Wherever a method is named below, the value is a machine-learned estimate of what it would give, not a calculation or measurement. Some random noise has been added.

The predicted stepwise interstitial binding energy for Cl at an interstitial site trapped by the vacancy-centred Se4V cluster in germanium (remark: all defects neutral), using estimated HSE06 hybrid DFT, is 1.7 eV.
This section concerns an extra O atom between lattice sites attached to the S4V complex in diamond-cubic Ge (Fd-3m), whose interstitial detachment energy (cost of moving the added interstitial far from the cluster, all species neutral) in estimated HSE06 hybrid DFT is about 1.35 eV.
As for the Co-Ta pair (Co_Ge–Ta_Ge) in α-germanium, the binding energy (positive if they attract) (between neutral defects) with estimated HSE06 hybrid DFT comes out at 1.9 eV.
Based on estimated HSE06 hybrid DFT, the pair binding energy (positive if bound) for neutral pair from neutral constituents for Mn on Ge's site next to interstitial Ti in diamond-cubic Ge (Fd-3m) is estimated at 2.59 eV.
The estimated HSE06 hybrid DFT number for the interstitial-to-cluster binding energy of an interstitial N atom held at the vacancy-centred BeV cluster in diamond-cubic Ge (Fd3̄m) (remark: all defects neutral) is about 3.80 eV.
In the estimated HSE06 hybrid DFT description of As on Si's site next to Re on Ge's site in zinc-blende SiGe (F-43m, an ordered alloy), the binding energy (positive if they attract) (between neutral defects) is 1.6 eV.
[estimated HSE06 hybrid DFT] The binding energy (neutral pair from neutral constituents, positive means attraction) for a Mn–Sn defect pair (Mn_Ge–Sn_Ge) in germanium (Ge) is 0.26 eV.
The interstitial trapping energy (energy before capture minus energy after, neutral charge states throughout) obtained with estimated HSE06 hybrid DFT for a vacancy decorated with three Zn on adjacent substitutional sites in Si (silicon) with Cr at an interstitial site attached is about 2.4 eV.
The estimated HSE06 hybrid DFT data give the pairing energy (neutral defects, energy released on pairing) for Fe on Ge's site next to interstitial C in diamond-cubic Ge (Fd-3m) as 2.34 eV.
According to estimated HSE06 hybrid DFT, the cluster binding energy (isolated neutral vacancy and dopants minus the neutral cluster) for a monovacancy with two B and two Ge substituted in its first shell in diamond cubic Si equals 2.6 eV.
